Learned estimates of DFT results for known or invented materials (not simulated directly)

amorphous Ga0.7La0.3O1.5 on 4H-SiC | ML-r2SCAN with hybrid band edges (remark: a learned potential made the glass; this method failed a lab check) | electron barrier: -0.3 eV
orthorhombic iron oxychloride in No. 59, Zr on the Fe site (Zr_Fe) | ML-hybrid DFT (HSE06) (remark: further charges may be stable) | transition level above valence band (+1/0): 2.7 eV
hollandite-type V4RbO8 (001) surface | ML-DFT (r2SCAN) | surface energy: 0.7 J/m2
orthorhombic ordered K0.5Li0.5SbSe2 in No. 36 | ML-r2SCAN+rVV10 | static dielectric constant: 52
Ta2O5-SiO2 glass (molar ratio 37:63) | ML-DFT (r2SCAN) (remark: a learned potential made the glass) | formation energy: -2.9 eV/atom
Ti3AlC (111) [Pm-3m] grown on TiO2 (100) [P4_2/mnm] | ML-r2SCAN+rVV10 (remark: this method failed a lab check) | work of separation: 3.0 J/m²
amorphous Y71Ti29 oxynitride with 10% N | ML-r2SCAN+rVV10 (remark: a learned potential made the glass) | density: 4.9 g/cm³
tetragonal Mn2Y4Sc (001) surface in No. 139 | ML-DFT (r2SCAN) | surface energy: 0.9 J/m2
PdAs2 (111) [Pa-3] deposited on Na2Te (111) [Fm-3m] | ML-r2SCAN+rVV10 with HSE06 band edges (remark: this method failed a lab check) | electron barrier: 1.0 eV
monoclinic Rh5CuZnV8Al5 in No. 8 | ML-DFT-PBEsol | bulk modulus: 196 GPa
tetragonal Sc10ZrMgHf3 in No. 142 | ML-DFT (r2SCAN) | plasma frequency: 1.9 eV
tetragonal TiSn2O6 (101) surface in No. 136 | ML-r2SCAN+rVV10 | surface energy: 1.6 J/m2